compound, space group, method, imaginary permittivity ε″ at 633 nm
VNi4Fe, Cmcm, ML-DFT-r2SCAN, 42
MnCeAsO, P4/nmm, ML-DFT-r2SCAN, 7
ReEr2C2, Pnma, ML-DFT-r2SCAN, 14
Ti3Zn5Pd16Ru, Pc, ML-DFT-r2SCAN, 32
PtRh2Zn3, P4/mmm, ML-DFT-r2SCAN, 16
SrNa6P2, P4/mmm, ML-DFT-r2SCAN, 5
Bi3Co2Te, C2/m, ML-DFT-r2SCAN, 25
TaV6Ge3Mo8Ru15, Cmm2, ML-DFT-r2SCAN, 41